| Formula | Symmetry | Functional | Highest lattice vibrational frequency [cm⁻¹] |
|---|---|---|---|
| SrGeAs2 | I-42d | ML-r2SCAN meta-GGA | 273 |
| Co2Cu2SiPO9 | Cm | ML-r²SCAN+U | 1108 |
| Hf3Co4Si4 | Immm | ML-r2SCAN meta-GGA | 449 |
| ZnH4C4O4 | C2/c | ML-r2SCAN meta-GGA | 3216 |
| Zr2GeN | P4/mmm | ML-r2SCAN meta-GGA | 547 |
| MnScGeO5 | P-1 | ML-r²SCAN+U | 856 |
| Sm3Si2O8F | C2/c | ML-r2SCAN meta-GGA | 1064 |
| Ga2MnS4 | P42/m | ML-r²SCAN+rVV10 | 398 |
| CaMoN5 | C2/c | ML-r²SCAN+U | 1498 |
| KCaCO3F | P-6c2 | ML-r2SCAN meta-GGA | 1539 |
| CuKS | P3221 | ML-r²SCAN+rVV10 | 382 |
| Bi2Ba2O5 | P21/m | ML-r2SCAN meta-GGA | 670 |
| Li3As11 | Cm | ML-r2SCAN meta-GGA | 336 |
| GaCuSiSe4 | I-4 | ML-r2SCAN meta-GGA | 428 |
| NiSc2P2 | C2/m | ML-r2SCAN meta-GGA | 395 |
| Be9Ag2S10 | P-4m2 | ML-r²SCAN+rVV10 | 707 |
| Sr3P4 | Fdd2 | ML-r²SCAN+rVV10 | 419 |
| Ga2MgCl8 | C2/m | ML-r²SCAN+rVV10 | 439 |
| Au2Ni6Nb3Hf | P-1 | ML-r2SCAN meta-GGA | 268 |
| BiInO3 | R-3 | ML-r2SCAN meta-GGA | 602 |
| Cu2SiTeS2 | Imm2 | ML-r2SCAN meta-GGA | 516 |
| ordered In0.5Ga1.5O3 | Cm | ML-r2SCAN meta-GGA | 783 |
| GaSbTeS | P21 | ML-r²SCAN+rVV10 | 358 |
| Zr3BaO4F6 | Fm-3m | ML-r2SCAN meta-GGA | 682 |